ML estimates for possibly hypothetical materials:

Calculations on LaIn2Ag10Bi2Au [R3m] with ML-r²SCAN yield an interband ε2 (0.75 eV) of 79.
With ML-r²SCAN, we obtain for La3HfZn3GaSn [P4/mmm, No. 123] an interband ε2 (0.75 eV) of 38.
Calculations on LaAuSb [P3m1, No. 156] with ML-r2SCAN+rVV10 yield an interband ε2 (0.75 eV) of 5.
With ML-r²SCAN, we obtain for AuNi2B2 [Fddd, No. 70] an interband ε2 (0.75 eV) of 34.
Calculations on Ti3Ni4 [P-1, No. 2] with ML-r²SCAN yield an interband ε2 (0.75 eV) of 48.
Calculations on Hf4Ru5In [P-3m1, No. 164] with ML-r²SCAN yield an interband ε2 (0.75 eV) of 18.
With ML-r²SCAN, we obtain for YCo2Ge [Cmcm, No. 63] an interband ε2 (0.75 eV) of 35.
Calculations on InGaMo [P4mm] with ML-r²SCAN yield an interband ε2 (0.75 eV) of 18.
With ML-r²SCAN, we obtain for Ca2Ag2Zn3 [C2/m] an interband ε2 (0.75 eV) of 56.
Calculations on ScMn2In [Fm-3m, No. 225] with ML-r²SCAN yield an interband ε2 (0.75 eV) of 37.
Calculations on HgRhAl [P-62m, No. 189] with ML-r²SCAN yield an interband ε2 (0.75 eV) of 39.
With ML-r²SCAN, we obtain for Pd12Hf3Sb [P4/mmm, No. 123] an interband ε2 (0.75 eV) of 21.